Surrogate-model predictions

When Ta2B(001) deposited on NdSF(001) is calculated with ML-predicted r2SCAN+rVV10 (remark: this method failed a lab check: work of separation), the work of separation (WoS) is 2.58 J/m^2. When P21/c Co2Al9(001) on I41md TaP(101) is calculated with ML-predicted r2SCAN+rVV10, the work of separation (WoS) is 3.23 J/m^2. We ran ML-predicted r2SCAN+rVV10 on AgScO2(11-20) deposited on LiCl(100) and found that its work of separation (WoS) is 0.65 J/m^2. We ran ML-predicted r2SCAN+rVV10 on RuB2(110) deposited on PtSn(10-10) and found that its work of separation (WoS) is 2.15 J/m^2. We ran ML-predicted r2SCAN+rVV10 on YPt3(110) deposited on ZnCl2(010) (remark: this method failed a lab check: work of separation) and found that its work of separation (WoS) is 1.58 J/m^2. When LaZn(100) deposited on Au(111) is calculated with ML-predicted r2SCAN+rVV10, the work of separation (WoS) is 2.91 J/m^2. When Tc(10-10) deposited on LaSb(100) is calculated with ML-predicted r2SCAN+rVV10, the work of separation (WoS) is 2.26 J/m^2. When P-3m1 MgBe2N2(0001) on Fd-3m Mg2GeO4(111) is calculated with ML-predicted r2SCAN+rVV10, the work of separation (WoS) is 1.57 J/m^2. When Ac(111) deposited on NbP(101) is calculated with ML-predicted r2SCAN+rVV10, the work of separation (WoS) is 3.02 J/m^2. When monoclinic HfO2(10-1) deposited on Sr3SiO5(100) is calculated with ML-predicted r2SCAN+rVV10, the work of separation (WoS) is 1.98 J/m^2. When ScGe(001) deposited on Mo3Ge(100) is calculated with ML-predicted r2SCAN+rVV10, the work of separation (WoS) is 3.55 J/m^2. When AgScO2(0001) deposited on Ge4As2Te7(0001) is calculated with ML-predicted r2SCAN+rVV10, the work of separation (WoS) is 1.08 J/m^2. When OsP2(010) deposited on ZnGa2O4(111) is calculated with ML-predicted r2SCAN+rVV10, the work of separation (WoS) is 1.89 J/m^2. We ran ML-predicted r2SCAN+rVV10 on hexagonal CuAlO2(11-20) deposited on Mg3P2O8(011) and found that its work of separation (WoS) is 1.22 J/m^2. We ran ML-predicted r2SCAN+rVV10 on TiH2(101) deposited on NbGa3(001) and found that its work of separation (WoS) is 2.51 J/m^2. When PdTe(10-10) deposited on BaSiO3(001) is calculated with ML-predicted r2SCAN+rVV10 (remark: this method failed a lab check: work of separation), the work of separation (WoS) is 0.3 J/m^2. When Fm-3m Cu(111) on P21/m HfS3(001) is calculated with ML-predicted r2SCAN+rVV10 (remark: this method failed a lab check: work of separation), the work of separation (WoS) is 1.12 J/m^2. When LaSb(100) deposited on In(101) is calculated with ML-predicted r2SCAN+rVV10, the work of separation (WoS) is 0.86 J/m^2. We ran ML-predicted r2SCAN+rVV10 on ScAlN2(010) [wurtzite (10-10)] deposited on LiCl(100) and found that its work of separation (WoS) is 0.91 J/m^2. We ran ML-predicted r2SCAN+rVV10 on monoclinic MoO2(10-1) deposited on Ta5Si3(110) and found that its work of separation (WoS) is 3.17 J/m^2. We ran ML-predicted r2SCAN+rVV10 on Zr3AlN(021) deposited on InAs(100) (remark: this method failed a lab check: work of separation) and found that its work of separation (WoS) is 2.54 J/m^2. When P4/mmm MnPt(101) on R-3c GaF3(0001) is calculated with ML-predicted r2SCAN+rVV10 (remark: this method failed a lab check: work of separation), the work of separation (WoS) is 1.21 J/m^2. When Ce(001) on Li2SiO3(100) (lithium metasilicate structure) is calculated with ML-predicted r2SCAN+rVV10 (remark: this method failed a lab check: a work of adhesion's change between two substrates), the interfacial cleavage energy is 0.85 J/m^2. When cubic GeTe(110) deposited on Ba2BiSbO6(11-20) is calculated with ML-predicted r2SCAN+rVV10, the work of separation (WoS) is 0.62 J/m^2. We ran ML-predicted r2SCAN+rVV10 on I-42d AgInS2(101) on F-43m GaSb(100) and found that its work of separation (WoS) is 0.81 J/m^2. When AlAs(100) deposited on ZnGa2Se4(100) is calculated with ML-predicted r2SCAN+rVV10, the work of separation (WoS) is 1.42 J/m^2. When NaCl(100) deposited on RbLaSe2(0001) is calculated with ML-predicted r2SCAN+rVV10, the work of separation (WoS) is 0.16 J/m^2. We ran ML-predicted r2SCAN+rVV10 on Cu(111) deposited on FeSn(0001) and found that its work of separation (WoS) is 3.19 J/m^2. We ran ML-predicted r2SCAN+rVV10 on WSi2(101) deposited on TaSi2(0001) and found that its work of separation (WoS) is 3.31 J/m^2. When Al(001) on NbO(110) (niobium monoxide structure) is calculated with ML-predicted r2SCAN+rVV10 (remark: this method has passed no lab check, and failed one on pairs that react), the interfacial cleavage energy is 2.81 J/m^2. We ran ML-predicted r2SCAN+rVV10 on ScSb(100) deposited on Os(0001) and found that its work of separation (WoS) is 2.74 J/m^2. We ran ML-predicted r2SCAN+rVV10 on Pcca BiGaO3(100) on Pnma SrCO3(101) and found that its work of separation (WoS) is 0.96 J/m^2.